Estimates for ideal, clean interfaces

Task: estimate the surrogate r²SCAN+rVV10 result for P63/mcm Zr5Si3(10-10) on Pnma ZrGe(110).
Answer: ideal work of separation 3.72 J m-2

Task: estimate the surrogate r²SCAN+rVV10 result for Pm-3m SrMg(111) grown on I4/mmm Ba3In2O6(001) (remark: this method failed a lab check: work of separation).
Answer: ideal work of separation 1.43 J m-2

Q: What does surrogate r²SCAN+rVV10 give for Fm-3m Pd(111) grown on P6/mmm SrPd5(10-10)?
A: The ideal work of separation is 2.93 J m-2.

Q: What does surrogate r²SCAN+rVV10 give for Fm-3m Pd(100) grown on Pm-3n Mo3Ge(100)?
A: The ideal work of separation is 4.67 J m-2.

Task: estimate the surrogate r²SCAN+rVV10 result for P63/mmc AlTi4N3(0001) grown on Fm-3m Co(110).
Answer: ideal work of separation 5.25 J m-2

Q: What does surrogate r²SCAN+rVV10 give for P63/mmc ZrNi3(10-10) grown on Fm-3m Cu(100)?
A: The ideal work of separation is 3.95 J m-2.

Task: estimate the surrogate r²SCAN+rVV10 result for Fm-3m YH2(110) grown on P63/mmc Lu(10-11).
Answer: ideal work of separation 2.01 J m-2

Q: What does surrogate r²SCAN+rVV10 give for K(110) on V2C(111) (ζ-Fe2N structure) (remark: this method has passed no lab check, and failed one on pairs that react)?
A: The ideal work of separation is 0.96 J m-2.

Task: estimate the surrogate r²SCAN+rVV10 result for R-3m Sb2Te3(0001) grown on Pnma LaInO3(110).
Answer: ideal work of separation 0.33 J m-2

Q: What does surrogate r²SCAN+rVV10 give for Fm-3m NbN(100) grown on Im-3m Ir3Ge7(100)?
A: The ideal work of separation is 1.88 J m-2.

Q: What does surrogate r²SCAN+rVV10 give for Sr(111)/YPO4(100) (zircon structure) (remark: this method failed a lab check: a work of adhesion's change between two substrates)?
A: The ideal work of separation is 0.98 J m-2.

Q: What does surrogate r²SCAN+rVV10 give for Zr(0001)/Mo2N(101) (anti-anatase structure) (remark: this method has passed no lab check, and failed one on pairs that react)?
A: The ideal work of separation is 4.76 J m-2.

Task: estimate the surrogate r²SCAN+rVV10 result for I4/mmm In(101) grown on R-3m B6P(10-11) (remark: this method failed a lab check: work of separation).
Answer: ideal work of separation 2.2 J m-2

Q: What does surrogate r²SCAN+rVV10 give for P63/mmc Zr(0001) grown on P-6m2 LiPd(0001)?
A: The ideal work of separation is 4.07 J m-2.

Task: estimate the surrogate r²SCAN+rVV10 result for Im-3m Mo(110) grown on Fm-3m AgBr(100) (remark: this method failed a lab check: work of separation).
Answer: ideal work of separation 1.76 J m-2

Task: estimate the surrogate r²SCAN+rVV10 result for I4/m Nb5Se4(100) grown on R-3c Al2O3(01-12) (remark: this method failed a lab check: work of separation).
Answer: ideal work of separation 0.45 J m-2